Compound  Theory  Interface energy [J/m²]
VB contact on ZnO(0001)  ML-r²SCAN  -0.05